Predictions of a model fitted to DFT for real and hypothetical materials:

When HfMgSiO$_x$ glass (Hf:Mg:Si = 55:33:12) is calculated with ML-r2SCAN+rVV10 (remark: a learned potential made the glass), the mean coordination of the cations is 5.60.
We ran ML-r2SCAN+rVV10 on Ta-Mg-O-N glass (cation ratio Ta:Mg = 86:14, N/(N+O) = 0.5) (remark: a learned potential made the glass) and found that its mean coordination of the cations is 5.28.
We ran ML-r2SCAN+rVV10 on NbBaTiO$_x$ glass (Nb:Ba:Ti = 57:25:18) (remark: a learned potential made the glass) and found that its mean coordination of the cations is 6.23.
When amorphous Ta82Bi11Ti7 oxide is calculated with ML-r2SCAN+rVV10 (remark: a learned potential made the glass), the mean coordination of the cations is 5.67.
When amorphous Si78Ca16La6 oxynitride with 34% N is calculated with ML-r2SCAN+rVV10 (remark: a learned potential made the glass), the mean coordination of the cations is 4.50.
When amorphous Hf50Ta50 oxynitride with 47% N is calculated with ML-r2SCAN+rVV10 (remark: a learned potential made the glass), the mean coordination of the cations is 5.72.
We ran ML-r2SCAN+rVV10 on GaSiTiO$_x$ glass (Ga:Si:Ti = 65:21:14) (remark: a learned potential made the glass) and found that its mean coordination of the cations is 4.50.
When TaHfTiBiO$_x$ glass (Ta:Hf:Ti:Bi = 68:12:11:9) is calculated with ML-r2SCAN+rVV10 (remark: a learned potential made the glass), the mean coordination of the cations is 5.76.
When amorphous Al48Hf37Ta15 oxide is calculated with ML-r2SCAN+rVV10 (remark: a learned potential made the glass), the mean coordination of the cations is 5.49.
We ran ML-r2SCAN+rVV10 on amorphous Si90Ca10 oxynitride with 8% N (remark: a learned potential made the glass) and found that its mean coordination of the cations is 4.16.
When amorphous B59Bi41 oxide is calculated with ML-r2SCAN+rVV10 (remark: a learned potential made the glass), the mean coordination of the cations is 4.27.
When amorphous Ga54Si28Sn18 oxide is calculated with ML-r2SCAN+rVV10 (remark: a learned potential made the glass), the mean coordination of the cations is 4.61.
We ran ML-r2SCAN+rVV10 on amorphous In47Sn34Al19 oxide (remark: a learned potential made the glass) and found that its mean coordination of the cations is 5.54.
We ran ML-r2SCAN+rVV10 on LaAlTaO$_x$ glass (La:Al:Ta = 50:27:23) (remark: a learned potential made the glass) and found that its mean coordination of the cations is 6.14.
We ran ML-r2SCAN+rVV10 on scandium magnesium oxide glass (Mg/(Sc+Mg) = 0.09) (remark: a learned potential made the glass) and found that its mean coordination of the cations is 5.77.
We ran ML-r2SCAN+rVV10 on NbTiSiWO$_x$ glass (Nb:Ti:Si:W = 55:17:17:11) (remark: a learned potential made the glass) and found that its mean coordination of the cations is 5.15.